Estimated by a model fitted to DFT

Formula & Symmetry & Case & Method & Remark & Result \\
\hline
α-Al2O3 & - & Cu on the Al site next to Sn on the Al site & ML-HSE06 & shallow levels aren't counted & position of the -1/-3 level above the VBM 6.65 eV \\
HfO2 & Pca21 & Fe interstitial and the Y-on-Hf substitution side by side & ML-predicted HSE06 & shallow levels aren't counted & +1/0 level, VBM-referenced 2.83 eV \\
4H-SiC & - & Be at a site normally held by Si next to Cl at an interstitial site & estimated HSE06 & shallow levels aren't counted & ε(0/-1) above the valence band maximum 0.81 eV \\
ZB GaAs & - & Sb_Ga-H_i pair & ML-estimated HSE06 & shallow levels aren't counted & ε(+3/+1) above the valence band maximum 0.01 eV \\